Surrogate-model predictions

- YPt3 (100)/Cs2Se3 (010) interface: surrogate r2SCAN+rVV10 (remark: this method failed a lab check: work of separation) work of separation 1.48 J/m²
- YNi2 (100)/K3Sb (0001) interface: surrogate r2SCAN+rVV10 (remark: this method failed a lab check: work of separation) work of separation 0.9 J/m²
- InGaAs2 (100) [zincblende (110)]/GdScO3 (001) interface: surrogate r2SCAN+rVV10 work of separation 1.4 J/m²
- Pm-3m HoRh(111) on Pm-3m FeRh(111): surrogate r2SCAN+rVV10 work of separation 3.91 J/m²
- MgH2 (110)/SiC (110) [F-43m] interface: surrogate r2SCAN+rVV10 work of separation 2.12 J/m²
- hexagonal La (0001)/FePt (101) interface: surrogate r2SCAN+rVV10 work of separation 3.41 J/m²
- InTe (111)/Ga2AsP (100) [zincblende (110)] interface: surrogate r2SCAN+rVV10 (remark: this method failed a lab check: work of separation) work of separation 0.75 J/m²
- LaPb3 (100)/ZnAs2 (100) interface: surrogate r2SCAN+rVV10 (remark: this method failed a lab check: work of separation) work of separation 0.92 J/m²
- Ta4N5 (001)/Ti5Si4 (001) interface: surrogate r2SCAN+rVV10 work of separation 3.12 J/m²
- Al (111)/MoB2 (10-11) interface: surrogate r2SCAN+rVV10 work of separation 3.51 J/m²
- AuSn (0001)/AuSn4 (001) interface: surrogate r2SCAN+rVV10 work of separation 1.57 J/m²
- ZrTe2 (0001)/NbGe2 (10-10) interface: surrogate r2SCAN+rVV10 work of separation 1.1 J/m²
- SiTe2 (0001)/TaP (001) interface: surrogate r2SCAN+rVV10 work of separation 3.47 J/m²
- Ta2Ni (110)/B13C2 (0001) interface: surrogate r2SCAN+rVV10 work of separation 5.25 J/m²
- TiAlN2 (110) [rock salt (100)]/Cu2ZnSiTe4 (001) interface: surrogate r2SCAN+rVV10 (remark: this method failed a lab check: work of separation) work of separation 1.04 J/m²
- TaN (10-11) [P-6m2]/MgAl2O4 (110) interface: surrogate r2SCAN+rVV10 (remark: this method failed a lab check: work of separation) work of separation 2.68 J/m²